Compound, Symmetry, System, Functional, Result
GdU₃O₆ (gadolinium uranium oxide), P6₃22, temperature: 300, ML-DFT (r2SCAN), direction-averaged phonon thermal conductivity of the isotopically pure crystal at room temperature from the Boltzmann transport equation with r2SCAN 7.5 W/(m·K)
Sc3CNCl2, R3m, temperature: 300, ML-r²SCAN+rVV10, direction-averaged phonon thermal conductivity of the isotopically pure crystal at room temperature from the Boltzmann transport equation with r2SCAN 10.5 W/(m·K)
ordered Cd₀.₅Mg₀.₅S, P1, at a temperature of 300 K, ML-DFT (r2SCAN), isotopically pure lattice thermal conductivity 6.0 W/(m·K)
TePb₃SeO₁₀, P1̄, at a temperature of 300 K, ML-DFT (r2SCAN), isotopically pure lattice thermal conductivity 1.02 W/(m·K)
selenium monoxide, P1, -, ML-DFT (r2SCAN), direction-averaged phonon thermal conductivity of the isotopically pure crystal at room temperature from the Boltzmann transport equation with r2SCAN 1.20 W/(m·K)
NaAg₃Sb₂As₂Se₂S₆, P1̄, temperature: 300, ML-r²SCAN+rVV10, direction-averaged phonon thermal conductivity of the isotopically pure crystal at room temperature from the Boltzmann transport equation with r2SCAN 0.46 W/(m·K)
GdZnAsO, P4/nmm, at a temperature of 300 K, ML-DFT (r2SCAN), isotopically pure lattice thermal conductivity 6.0 W/(m·K)
Zr₇Ni₁₆WO₃₃ (zirconium nickel tungsten oxide), I4/mmm, at a temperature of 300 K, ML-r²SCAN+U, isotopically pure lattice thermal conductivity 8.9 W/(m·K)
dithallium tritelluride, Cc, at a temperature of 300 K, ML-r²SCAN+rVV10, isotopically pure lattice thermal conductivity 0.303 W/(m·K)
KBaAsO3, C2, temperature: 300, ML-DFT (r2SCAN), direction-averaged phonon thermal conductivity of the isotopically pure crystal at room temperature from the Boltzmann transport equation with r2SCAN 0.94 W/(m·K)
Ba₂SiSb₂As₂, Fdd2, at a temperature of 300 K, ML-r²SCAN+rVV10, isotopically pure lattice thermal conductivity 0.84 W/(m·K)
BeAl₂SiSb₄, I4̄2m, temperature: 300, ML-DFT (r2SCAN), direction-averaged phonon thermal conductivity of the isotopically pure crystal at room temperature from the Boltzmann transport equation with r2SCAN 60 W/(m·K)
Ni₆MnO₈ (nickel manganese oxide), Fm3̄m, at a temperature of 300 K, ML-r²SCAN+U, isotopically pure lattice thermal conductivity 16.0 W/(m·K)
CsRbNa2H4O4, P-1, at 300 K, ML-DFT (r2SCAN), isotopically pure lattice thermal conductivity 0.93 W/(m·K)
Zn₂AlSiPSe₄, C222₁, at a temperature of 300 K, ML-DFT (r2SCAN), isotopically pure lattice thermal conductivity 10.3 W/(m·K)
SrSm2O4, Fd-3m, at 300 K, ML-DFT (r2SCAN), isotopically pure lattice thermal conductivity 11.5 W/(m·K)